These calculated values have been blurred a little, so none is exact

compound  space group  case  theory  remark  result
HfZrO4  Pc  Mg on Hf's site next to Ti on Hf's site, an ordered alloy  approximate HSE06  -  0/-2 thermodynamic level (from VBM) 1.34 eV
InGaZnO4  P2/m  interstitial W atom with charge +4, ordered crystalline  approximate r2SCAN  In r2SCAN a form with the displaced host atom further from the guest, or the host further rearranged, lies up to 0.8 eV below the lowest compact form  migration barrier (along [0 1 0]) 0.87 eV